formula & space group & method & surface formation energy [J/m2] \\
\hline
Mg(0001) surface & P6/mmm & ML-r²SCAN & 0.64 \\
In$_{2}$MgS$_{4}$(112) surface & P4$_{1}$22 & ML-r²SCAN & 0.58 \\
ZnMnO$_{2}$(100) surface & P$\bar{4}$m2 & ML-r²SCAN & 1.11 \\
Fe$_{2}$O$_{3}$(011) surface & Pmmn & ML-r²SCAN & 0.89 \\